Output of a DFT surrogate for known or invented materials (not simulated directly).

When rhombohedral ZnTi3O7 [R-3] is calculated with ML-r²SCAN+U and HSE06, the electronic contribution to the dielectric constant is 5.19. We ran ML-r²SCAN on tetragonal Pr2S2Te [I4/mmm] and found that its electronic contribution to the dielectric constant is 7.76. When Ca3Pd3(AsO4)4 [P21/c] is calculated with ML-HSE06, the electronic contribution to the dielectric constant is 3.50. When NdCrInIrO6 [P1] is calculated with ML-HSE06, the electronic contribution to the dielectric constant is 5.67.